Estimates from a network trained on simulations for real and hypothetical materials (not calculations)

At the ML-r2SCAN+U level, monoclinic LaMn$_{4}$O(AlO$_{3}$)$_{3}$ (No. 8) shows an electron mass (along c) of 0.51 m_e. At the ML-r2SCAN+rVV10 level, orthorhombic CsLaMgS$_{3}$ (No. 63) shows an electron mass (along c) of 1.04 m_e. According to ML-r2SCAN, Cs2InRe2F13 (R-3m) has an electron mass (along c) of 25.2 m_e. At the ML-r2SCAN+U level, triclinic Mn$_{7}$Cd$_{2}$SnO$_{16}$ (No. 2) shows an electron mass (along c) of 2.59 m_e. According to ML-r2SCAN+rVV10, orthorhombic HgAsP (No. 33) has an electron mass (along c) of 0.282 m_e. At the ML-r2SCAN level, orthorhombic Ag$_{2}$CdSnTe$_{4}$ (No. 31) shows an electron mass (along c) of 0.078 m_e. At the ML-r2SCAN+rVV10 level, monoclinic C$_{21}$H$_{15}$ClO (No. 9) shows an electron mass (along c) of 5.2 m_e. According to ML-r2SCAN+rVV10, orthorhombic Ag$_{2}$BaTe$_{2}$ (No. 72) has an electron mass (along c) of 0.267 m_e.